Estimates, from a fitted model

ML-estimated modulus of rigidity [GPa]
Pt12MnSi3 = 83
Mg2Si0.4268Ge0.0132Sn0.55Bi0.01 = 38.8
Nb4AlN3 = 123
CeZn1.2B2.8Cr = 99
Rb3GaBr6 (P21/c) = 5.6
CaGd2Al2O7 (I4/mmm) = 112
AlMg2 = 22.1
Ge7.06Sb4.94Pd4 = 37.7